Within ML-r2SCAN+rVV10, triclinic C4H17N8O4PS2 (#2) is found to have a shear modulus μ of 7.4 GPa.
The S vacancy in orthorhombic Cu3NbSe2S2 (#35) was studied in ML-hybrid DFT (HSE06) (remark: further charges may be stable), where its E(0/-) - E_VBM equals 2.19 eV.
glassy Fe0.49Mo0.15Cr0.08B0.28 was studied in ML-DFT (r2SCAN) (remark: a learned potential made the glass), where its energy of formation from the elements equals 0.05 eV atom⁻¹.
The (11-20) surface of TlW(AsO4)3 (R-3) was studied in ML-DFT (r2SCAN), where its surface energy σ equals 0.70 J m-2.